Surrogate-model predictions

P-3m1 Ag2F(01-11) on R-3m CuGaO2(01-12) was studied in estimated r²SCAN+rVV10 (remark: this method failed a lab check: work of separation), where its work per unit area to separate the interface into two free surfaces equals 1.51 J/m2.
Within estimated r²SCAN+rVV10, the interface between W (110) and BeAl2O4 (101) (remark: this method failed a lab check: a work of adhesion's change between two substrates) is found to have a reversible work per unit area to separate the interface into two free surfaces of 2.09 J/m2.